| formula | method | unrelaxed work of separation [J/m²] |
|---|---|---|
| monolayer InSe on Pt(110) | ML-r²SCAN+rVV10 | 1.31 |
| MoSSe monolayer (S side down) contacted by Al(100) | ML-r²SCAN+rVV10 | 0.49 |
| GeSe monolayer contacted by Os(10-10) | ML-r²SCAN+rVV10 | 3.71 |
| monolayer MoSi2N4 on Cu(111) | ML-r²SCAN+rVV10 | 0.44 |
| h-BN monolayer contacted by Pt(100) | ML-r²SCAN+rVV10 | 0.52 |
| monolayer GaS on Zr(0001) | ML-r²SCAN+rVV10 | 5.73 |
| GaSe monolayer contacted by WSi2(110) | ML-r²SCAN+rVV10 | 0.61 |
| BiOBr monolayer contacted by Cu(100) | ML-r²SCAN+rVV10 | 0.50 |